ML estimates for materials that may not exist (not calculations)

ML-r2SCAN run on SrCa3Si3Sb9W20 in R-3m finished: bulk modulus B = 118 GPa